Mo [Pm-3n], dilute Sb solute by ML-r²SCAN -> solution energy E_sol (elemental solute reference) 0.3 eV
P [No. 64], Ge at infinite dilution by ML-r2SCAN+rVV10 -> solution energy E_sol (elemental solute reference) 0.7 eV
Ir [Fm-3m], dilute Ru solute by ML-r²SCAN -> solution energy E_sol (elemental solute reference) -0.2 eV